Estimated by a model fitted to DFT

formula	space group	system	theory	remark	result
bulk 2H-MoS2	-	Se on the S sublattice paired with interstitial Cu at nearest-neighbour distance	estimated HSE06	shallow levels aren't counted	transition level above valence band (0/-1) 1.38 eV
bixbyite Sc2O3	-	Ga on Sc's site next to Re on Sc's site	estimated HSE06	shallow levels aren't counted	position of the 0/-1 level above the VBM 4.98 eV
alpha-Al2O3	R-3c	complex of Be at a site normally held by Al and Sc at a site normally held by Al at nearest-neighbour separation	estimated HSE06	shallow levels aren't counted	+1/0 thermodynamic level (from VBM) 0.92 eV
cuprite Cu2O	-	Ti at a Cu site paired with a H atom at an interstitial site	ML-estimated HSE06	shallow levels aren't counted	transition level above valence band (+1/0) 0.65 eV
c-In2O3	-	Li interstitial directly beside N at a site normally held by O	ML-estimated HSE06	shallow levels aren't counted	transition level above valence band (+2/+1) 1.33 eV
low quartz (SiO2)	-	Sb_Si substitutional defect paired with the Ag-on-Si substitution at nearest-neighbour distance	surrogate HSE06	shallow levels aren't counted	0/-1 charge-state transition energy above the VBM 2.6 eV
tetragonal SrTiO3	I4/mcm	nearest-neighbour configuration of one N atom in place of a host O atom and Fe occupying one Ti site	estimated HSE06	shallow levels aren't counted	thermodynamic charge transition level (+5/+4) from the valence band 0.85 eV
2H-WS2	P63/mmc	Mg at a W site next to a Ni atom occupying a W site	estimated HSE06	shallow levels aren't counted	location of ε(-2/-3) above the valence band edge 1.18 eV
β-Ga2O3	C2/m	Ag at a site normally held by Ga in the first coordination shell of an extra Ga atom between lattice sites	ML-estimated HSE06	shallow levels aren't counted	E(+2/+1) − E_VBM 0.8 eV
wurtzite AlN	P63mc	complex of the N interstitial and an extra H atom between lattice sites at nearest-neighbour separation	ML-HSE06	shallow levels aren't counted	-2/-4 level relative to the VBM 5.58 eV
wurtzite GaN	-	interstitial Cu as a nearest neighbour of one Ga atom in an interstitial position	surrogate HSE06	shallow levels aren't counted	transition level above valence band (+2/0) 2.7 eV
zinc-blende SiGe	-	S at a site normally held by Si with Bi at a site normally held by Si as its nearest neighbour, an ordered alloy	ML-predicted HSE06	shallow levels aren't counted	+3/+2 level, VBM-referenced 0.09 eV